Output of a DFT surrogate for materials that may not exist

[ML-r²SCAN+rVV10] amorphous Sn41Zn32In27 oxide (remark: a learned potential made the glass): tensile modulus = 114 GPa
[ML-r²SCAN+rVV10] a-Nb₀.₄₇La₀.₂₇Hf₀.₂₆O₂.₁ (remark: a learned potential made the glass): density ρ = 6.18 g/cm^3